Surrogate-model predictions for known or invented materials (not simulated directly)

We ran ML-r²SCAN with HSE06 band edges on a ScNi2/O-terminated diamond(111) Schottky junction (remark: this method failed a lab check) and found that its E_c − E_F at the interface is 4.1 eV.
When the (0 0 1) monoclinic Sc9Fe2Sb2RuRh surface [P2/m] is calculated with ML-r²SCAN, the work function φ is 3.1 eV.
We ran ML-r²SCAN on the (114) surface of SrMoO4 [I41/a] and found that its surface energy per unit area is 0.6 J/m².
We ran ML-r²SCAN+rVV10 with HSE06 band edges on I4mm BaSrTi2O6(100) [perovskite (110)] on Fm-3m CdF2(110) and found that its valence band discontinuity ΔE_v (positive if higher in BaSrTi2O6) is 3.1 eV.
When Pm-3m MgAg(100) on I4/mmm Bi2O2Se(112) is calculated with ML-r²SCAN+rVV10 with HSE06 band edges (remark: this method failed a lab check), the E_c − E_F at the interface is -0.7 eV.
We ran ML-r²SCAN on CoLu on amorphous HfO2 with 4.5 O/nm² between them (remark: a learned potential made the glass) and found that its rigid work of separation is 3.8 J/m².
When a neutral Se vacancy in Y2NaSiSe4 [P-3m1] (Se-rich) is calculated with ML-HSE06, the formation energy is 3.7 eV.
We ran ML-r²SCAN on the crystalline Zr3AlC4/a-Al2O3 interface (remark: a learned potential made the glass) and found that its rigid work of separation is 2.9 J/m².
We ran ML-r²SCAN on kesterite Ag2ZnSnTe4 and found that its conduction-band effective mass is 0.08 m₀.
When amorphous titanium-calcium-nitrogen (63 at.% Ti, 24 at.% Ca and 13 at.% N) is calculated with ML-r²SCAN (remark: a learned potential made the glass), the volumetric mass density is 3.3 g/cm³.
When tetragonal Fe-Cu-Zn compound FeCuZn4 [P4/mmm] is calculated with ML-r²SCAN, the ω_p is 6.6 eV.
When a substitutional titanium impurity at the aluminum site in monoclinic indium aluminum nitride InAlN2 [Cm] is calculated with an ML model of the study of a defect (r²SCAN+rVV10, against HSE06's band edges) (remark: further charges may be stable), the formation energy of the defect with the Fermi level at mid-gap, under growth conditions that favour it is -0.5 eV.
When Na10SrGe12 [I-43m] is calculated with ML-r²SCAN+rVV10, the r2SCAN-BTE orientationally averaged lattice thermal conductivity at room temperature in the isotopically pure limit is 0.7 W/m-K.
We ran ML-r²SCAN on the (001) surface of Sc4Ni2RuC5 [C2/m] and found that its surface energy per unit area is 1.7 J/m².
When the (4 1 1) tetragonal strontium tin fluoride Sr5Sn3F surface [I4/mcm] is calculated with ML-r²SCAN, the work function φ is 2.7 eV.
When P213 RhSi(100) on I-42m Cu2CdSnTe4(001) is calculated with ML-r²SCAN+rVV10 with HSE06 band edges (remark: this method failed a lab check), the E_c − E_F at the interface is 0.1 eV.
When hexagonal Ca7Sc4CdAs6O4 [P-62m] is calculated with ML-r²SCAN, the shear modulus is 49 GPa.
We ran ML-r²SCAN on cubic Tm-Mg-Ru compound Tm4MgRu3 [Im-3m] (remark: 4f levels left out) and found that its predicted electronic band gap is 0.0 eV.
When cubic Ba2Na3SrNb6O17 [Im-3] is calculated with ML-r²SCAN, the K_0 is 181 GPa.
When I4/mmm KAgO(110) on Pca21 HfO2(100) is calculated with ML-r²SCAN+rVV10 (remark: this method failed a lab check), the interface separation energy is 1.0 J/m².
We ran ML-r²SCAN+rVV10 on Ru(0001) on MoSi2(110) (molybdenum disilicide structure) (remark: this method failed a lab check) and found that its work of interfacial separation per unit area is 5.1 J/m².
We ran ML-r²SCAN+rVV10 on amorphous bismuth-tellurium (51 at.% Bi and 49 at.% Te) (remark: a learned potential made the glass) and found that its elastic modulus (E) is 23 GPa.
We ran ML-r²SCAN+rVV10 on tetragonal indium selenide In2Se [I4/mmm] and found that its formation enthalpy is -0.3 eV atom⁻¹.
We ran ML-r²SCAN with HSE06 band edges on a NbO/Si(001) Schottky junction, with segregated Ge (remark: this method failed a lab check) and found that its E_c − E_F at the interface is 0.4 eV.